ML-r²SCAN predicts that the Cd₂Ga₆Cu₃NiAg₁₂ (0001) surface (R3̄m, No. 166) has a surface formation energy of 0.8 J/m2. ML-r2SCAN+rVV10 gives 1L WSe₂ on an In(001) electrode a rigid work of separation of 0.4 J/m2. ML-r2SCAN with HSE06 band edges gives the interface between RhSn₂ and O-terminated diamond(001) (remark: this method failed a lab check) an electron injection barrier of 3.2 eV. ML-r2SCAN+rVV10 gives H-phase Ti₂AlN(0001) deposited on cubic LuS(100) (remark: this method failed a lab check) an ideal work of separation of 2.3 J/m2. ML-r2SCAN+rVV10 with HSE06 band edges gives 1L PdS₂ on a CoSi₂(111) electrode (remark: this method failed a lab check) an electron injection barrier of 0.8 eV. ML-r2SCAN with HSE06's shift predicts that amorphous SiAlOxNy (Si:Al = 91:9, O:N = 67:33) (remark: a learned potential made the glass; this method failed a lab check) has an estimated Tauc gap of 5.5 eV. ML-r2SCAN+rVV10 with HSE06 band edges predicts that C2/m Y2Si2O7(110) on P-4m2 InGaSb2(100) [zincblende (110)], fit 2 has a band offset VBM(Y₂Si₂O₇) − VBM(InGaSb₂) of -3.8 eV. ML-r2SCAN+rVV10 gives tetragonal TaO₂(100) deposited on hexagonal CdSe(0001)A (remark: this method failed a lab check) an ideal work of separation of 0.7 J/m2. ML-r2SCAN with HSE06's shift predicts that amorphous Si62Ni26Al8Ba4 oxide (remark: a learned potential made the glass; this method failed a lab check) has an estimated Tauc gap of 5.3 eV. ML-r2SCAN and r2SCAN+rVV10 predicts that AgHBrF (Cc, No. 9) has an electronic contribution to the dielectric constant of 3.4. ML-r2SCAN with HSE06 band edges gives a Li substitutional on Mg in Mg₂TaN₃ (C2/m, No. 12) (under the most favorable growth conditions for the defect) (remark: further charges may be stable) a formation energy ΔEf with the Fermi level at the center of the bandgap of 0.8 eV. ML-r2SCAN+rVV10 gives rhombohedral CuRhO₂(011̄2) deposited on cubic TaN(100) (remark: this method failed a lab check) an ideal work of separation of 2.8 J/m2. ML-r²SCAN predicts that amorphous Ge₀.₇₆Zn₀.₂₄O₁.₇₆ (remark: a learned potential made the glass) has a static dielectric constant ε0 of 8. ML-r²SCAN predicts that the C₁₄H₉ClN₂O₂ (001) surface (P2₁, No. 4) has an IP of 5.6 eV. ML-r²SCAN predicts that Ag₂Y₃Si₇ (P6̄2m, No. 189) has a B0 of 95 GPa. ML-r²SCAN predicts that Nb₆Li₂C₅ (P3̄m1, No. 164) has a ΔEf of -0.5 eV/atom. ML-r2SCAN with HSE06's shift predicts that amorphous TaSiBOxNy (Ta:Si:B = 64:29:7, O:N = 95:5) (remark: a learned potential made the glass; this method failed a lab check) has an estimated Tauc gap of 4.5 eV. ML-r2SCAN+rVV10 predicts that the V(110)/B-terminated aluminium diboride-type ScB₂(0001) interface (remark: this method failed a lab check) has an ideal work of separation of 6.6 J/m2. ML-G0W0 with spin-orbit coupling gives Nb₂P₄O₁₁ (P1̄, No. 2) an estimated energy gap of 2.9 eV. ML-HSE gives amorphous SiTaOxNy (Si:Ta = 78:22, O:N = 88:12) (remark: a learned potential made the glass) an estimated band gap including tail states of 3.9 eV. ML-HSE gives a Sc substitutional on Mn in Mn₂P₂S₇ (C2, No. 5) (remark: further charges may be stable) a charge-state transition level (0/-) referenced to the VBM of 2.3 eV. ML-r²SCAN gives the Sc₂AlN₃ (131) surface (Cmc2₁, No. 36) (from the bulk band edges) an IP of 4.2 eV. ML-RPBE predicts that the CuAg₂Zn (110) surface (Fm3̄m, No. 225) has a ΔE_ads(COOH) at the RPBE level of 0.0 eV. ML-r²SCAN gives Nb₂Cu₂Ga (C2/m, No. 12) an estimated energy gap of 0.0 eV. ML-r2SCAN+rVV10 and HSE06 predicts that MoCl₂ (P2₁/c, No. 14) has an electronic contribution to the dielectric constant of 4.7. ML-r2SCAN on a learned potential's paths predicts that Cu migration by the vacancy mechanism in Cu2AuO3 (Cc) (charge: 1, path: the easiest) has a diffusion barrier of 0.8 eV. ML-r2SCAN+rVV10 predicts that amorphous Si69Na17C9Al5 oxide (remark: a learned potential made the glass) has a mass density ρm of 2.3 g/cm³. ML-r²SCAN gives the (201) surface of Co35WN18 (Cm) a surface formation energy of 1.5 J/m2. ML-r2SCAN+rVV10 predicts that Co(0001) on Mo-ended SrMoO3(001) (cubic perovskite structure) (remark: this method failed a lab check) has an ideal work of separation of 2.3 J/m2. ML-r2SCAN+rVV10 predicts that amorphous HfMgOxNy (Hf:Mg = 97:3, O:N = 53:47) (remark: a learned potential made the glass) has a Young's modulus of 166 GPa. ML-HSE predicts that a Mg substitutional on In in AgInSeO (Cc, No. 9) (remark: further charges may be stable) has a charge-state transition level (0/-) referenced to the VBM of 0.1 eV. ML-r2SCAN+D3 gives amorphous Ge₀.₂Se₀.₇₃S₀.₀₇ (remark: a learned potential made the glass) an estimated energy gap excluding band tails of 1.8 eV.